Estimates for ideal, clean interfaces

According to estimated r2SCAN+rVV10, tetragonal Th$_{2}$N$_{2}$Te(103) on orthorhombic SnS(100) has a separation work of 0.61 J/m2.
According to estimated r2SCAN+rVV10, cubic BeSe(110) on chalcopyrite AgGaTe$_{2}$(101) has a separation work of 0.28 J/m2.
According to estimated r2SCAN+rVV10, F-43m TiPtGe(110) on R-3c LaAlO3(10-14) has a separation work of 2.02 J/m2.
At the estimated r2SCAN+rVV10 level, Pbcn Mo2C(101) on Pm-3m RuAl(110) shows a separation work of 4.34 J/m2.
At the estimated r2SCAN+rVV10 level, perovskite LaRhO$_{3}$(100) on cubic CeO$_{2}$(110) shows a separation work of 1.99 J/m2.
At the estimated r2SCAN+rVV10 level, CuPd(110) on TiB(210) (FeB structure) (remark: this method has passed no lab check, and failed one on pairs that react) shows an ideal work of separation (W$_{sep}$) of 4.05 J/m2.
At the estimated r2SCAN+rVV10 level, cubic PbSe(111) on hexagonal Si$_{3}$N$_{4}$(0001) shows a separation work of 1.33 J/m2.
At the estimated r2SCAN+rVV10 level, half-Heusler ThNiSn(110) on orthorhombic Bi$_{2}$S$_{3}$(100) shows a separation work of 1.65 J/m2.
According to estimated r2SCAN+rVV10, Td-WTe$_{2}$(001) on orthorhombic ZnGeN$_{2}$(010) (remark: this method failed a lab check: work of separation) has a separation work of 0.36 J/m2.
At the estimated r2SCAN+rVV10 level, Al3Sc(111) on TiC(110) (rock salt structure) (remark: this method has passed no lab check, and failed one on pairs that react) shows an ideal work of separation (W$_{sep}$) of 4.02 J/m2.
At the estimated r2SCAN+rVV10 level, Fd-3m LiGa(100) on P6/mmm AlB2(0001) shows a separation work of 1.99 J/m2.
At the estimated r2SCAN+rVV10 level, tetragonal YSi$_{2}$(001) on WC-type ZrTe(11$\bar{2}$0) shows a separation work of 1.52 J/m2.
According to estimated r2SCAN+rVV10, I41md NbP(001) on R-3m YOF(0001) (remark: this method failed a lab check: work of separation) has a separation work of 1.11 J/m2.
At the estimated r2SCAN+rVV10 level, P63/mmc Mg(10-11) on I4/mmm MoSi2(101) shows a separation work of 2.31 J/m2.
According to estimated r2SCAN+rVV10, cubic ScAl$_{3}$(100) on MAX-phase Ti$_{2}$AlN(0001) has a separation work of 3.99 J/m2.
At the estimated r2SCAN+rVV10 level, fcc Ag(111) on rhombohedral B$_{13}$C$_{2}$(01$\bar{1}$2) shows a separation work of 2.34 J/m2.
According to estimated r2SCAN+rVV10, Pnnm FeAs2(010) on I-42m Cu2CdGeTe4(001) has a separation work of 0.54 J/m2.
According to estimated r2SCAN+rVV10, hexagonal Tc(10$\bar{1}$1) on foordite SnNb$_{2}$O$_{6}$(100) (remark: this method failed a lab check: work of separation) has a separation work of 1.7 J/m2.
At the estimated r2SCAN+rVV10 level, I4/mmm SnF4(001) on Fm-3m ThO2(110) shows a separation work of 0.59 J/m2.
At the estimated r2SCAN+rVV10 level, α-Ga(111) on rock-salt KI(110) (remark: this method failed a lab check: work of separation) shows a separation work of 0.38 J/m2.
At the estimated r2SCAN+rVV10 level, P63/mmc Nb2GaC(0001) on F-43m AlAs(110) (remark: this method failed a lab check: work of separation) shows a separation work of 2.91 J/m2.
According to estimated r2SCAN+rVV10, monoclinic Nb$_{2}$Se$_{3}$(10$\bar{1}$) on orthorhombic ZrPtGe(001) has a separation work of 1.13 J/m2.
At the estimated r2SCAN+rVV10 level, Fm-3m Co(111) on Immm Li2PdO2(001) (remark: this method failed a lab check: work of separation) shows a separation work of 1.01 J/m2.
At the estimated r2SCAN+rVV10 level, cubic LiZn(110) on monoclinic SrNb$_{2}$O$_{6}$(010) (remark: this method failed a lab check: work of separation) shows a separation work of 1.24 J/m2.
According to estimated r2SCAN+rVV10, body-centered tetragonal In(110) on half-Heusler YNiSb(110) (remark: this method failed a lab check: work of separation) has a separation work of 1.53 J/m2.
According to estimated r2SCAN+rVV10, Al(001) bonded to WO$_{2}$(100) (remark: this method has passed no lab check, and failed one on pairs that react) has an ideal work of separation (W$_{sep}$) of 2.08 J/m2.
At the estimated r2SCAN+rVV10 level, hexagonal Ti$_{3}$Se$_{4}$(10$\bar{1}$0) on cubic AgBr(110) (remark: this method failed a lab check: work of separation) shows a separation work of 1.07 J/m2.
According to estimated r2SCAN+rVV10, P-6m2 WC(10-11) on Fm-3m ScSb(100) has a separation work of 2.27 J/m2.
At the estimated r2SCAN+rVV10 level, Pnma PtGe(101) on R-3m RbLuSe2(10-14) (remark: this method failed a lab check: work of separation) shows a separation work of 0.75 J/m2.
According to estimated r2SCAN+rVV10, B2 VTc(100) on tetragonal FePt(101) has a separation work of 4.72 J/m2.
At the estimated r2SCAN+rVV10 level, orthorhombic Ni$_{3}$B(010) on cubic RuAl(110) shows a separation work of 4.97 J/m2.
At the estimated r2SCAN+rVV10 level, hexagonal Nb$_{5}$N$_{6}$(0001) on hexagonal BeO(10$\bar{1}$0) (remark: this method failed a lab check: work of separation) shows a separation work of 1.85 J/m2.